P63/mmc C(0001)/P63/mmc LaSeF(0001) contact / ML-r2SCAN+rVV10 with HSE06 band edges (remark: this method failed a lab check) / electron Schottky barrier 1.78 eV
amorphous Si0.4Sc0.26Sr0.25Ti0.09O1.62 / ML-r2SCAN (remark: a learned potential made the glass) / E_form -3.28 eV per atom
Ca8HfO16Zr3 in P43212, No. 96, Ca–Zr exchange defect, charge: 0 / ML-r2SCAN / ΔE for site exchange of a nearby atom pair 1.12 eV
BInTi3(110) surface in Pm-3m, No. 221 / ML-r2SCAN / ΔE_H* (r2SCAN) -1.13 eV
Na2GaAlO4 in I-4, (100) surface / ML-r2SCAN / γ_surf 1.37 J/m^2
a-SiO2/(P,La)Ox/a-HfO2 (P:La = 75:25 in the interlayer) / ML-r2SCAN (remark: a learned potential made the glass; this method failed a lab check; the HfO2 is largely crystalline) / Vth shift -0.541 V
Lu3Ir on amorphous HfO2 / ML-r2SCAN (remark: a learned potential made the glass; this method failed a lab check) / effective work function of the metal on the dielectric 3.28 eV
Ni5Se3S2 in P-31m, (10-10) surface / ML-r2SCAN / vacuum work function 5.35 eV
AuF2O8P2V in P-1, No. 2 / ML-HSE06 / estimated VBM–CBM gap 2.55 eV
Co3CuFe4(112) surface in P4mm, No. 99 / ML-r2SCAN / γ_surf 2.51 J/m^2
amorphous Te0.69Zr0.12Si0.11Zn0.08O1.92 / ML-r2SCAN+rVV10 (remark: a learned potential made the glass) / ρ 5.16 g cm⁻³
Ge5La6Sc9Se10 in Pmna, No. 53, Se vacancy diffusion, path: the easiest / ML-r2SCAN on a learned potential's paths / migration barrier Em 2.36 eV
Fm-3m MgSe(100) deposited on R-3m Cs2O(10-14), lattice match 2 / ML-r2SCAN+rVV10 with HSE06 band edges / band offset VBM(MgSe) − VBM(Cs2O) -0.27 eV
Fm-3m CoSi2(111) deposited on R-3m B(10-11) / ML-r2SCAN+rVV10 (remark: this method failed a lab check) / W_sep 3.44 J/m^2
tetrafluorogermane(001) surface in P41212, No. 92 / ML-r2SCAN / ionisation energy 10.27 eV
MgFeCu2 in P-1, (100) surface / an ML model of the study of adsorption in HSE06 (starting from r2SCAN+rVV10's structures) / HSE06 adsorption energy of CO -1.25 eV
Al2FeO6Tl in P21, No. 4 / ML-HSE06 / estimated VBM–CBM gap 2.91 eV
amorphous Si85Hf9Y6 oxynitride with 46% N / ML-r2SCAN with HSE06's shift (remark: a learned potential made the glass; this method failed a lab check) / estimated Tauc bandgap Eg 4.37 eV
BiILa4O4 in Cmmm, No. 65 / ML-r2SCAN / formation energy per atom -3.10 eV per atom
As2Rh(111) surface in Cmcm, No. 63 / ML-r2SCAN / γ_surf 1.04 J/m^2
Be5Au/N-terminated diamond(001) contact / ML-r2SCAN with HSE06 band edges (remark: this method failed a lab check) / electron Schottky barrier 3.29 eV
Br2Ca2CuO2 in P4/mnc, No. 128 / ML-r2SCAN+U / estimated VBM–CBM gap 1.48 eV
N11Sc3Si6(100) surface in P4bm, No. 100 / ML-r2SCAN / γ_surf 2.15 J/m^2
KUO2(AsO4)·4H2O in P4/n, No. 85 / ML-HSE06 / estimated VBM–CBM gap 4.84 eV
amorphous silicon boron bismuth oxynitride (Si0.62B0.23Bi0.15O1.228N0.388) / ML-r2SCAN+rVV10 (remark: a learned potential made the glass) / E_form -2.20 eV per atom
Pm-3m FeCo(110)/P21/c ZnAs2(100) contact / ML-r2SCAN+rVV10 with HSE06 band edges (remark: this method failed a lab check) / electron Schottky barrier 0.53 eV
BiS2Tb in R-3m, No. 166, neutral S vacancy, sulfur-rich environment / ML-r2SCAN / E_form 2.86 eV
Ag3LaPt8 in R3m, No. 160 / ML-r2SCAN / ωp 4.25 eV
GdScCo4Ge4 in P4/mmm / ML-r2SCAN / B0 125 GPa
amorphous B0.85Si0.15O1.57 / ML-r2SCAN+rVV10 (remark: a learned potential made the glass) / Young's modulus 31.7 GPa
amorphous In0.56Ge0.41P0.03 / ML-r2SCAN+rVV10 (remark: a learned potential made the glass) / Young's modulus 51.7 GPa
β-AlInxGa1−xO3 (x = 0.5)/β-Al1.5In0.25Ga0.25O3 heterojunction, strained to β-Al0.25Ga1.75O3 (−201) / an ML model of a dielectric-dependent hybrid + spin-orbit coupling (remark: this method failed a lab check) / band offset VBM(β-AlIn0.5Ga0.5O3) − VBM(β-Al1.5In0.25Ga0.25O3) 0.45 eV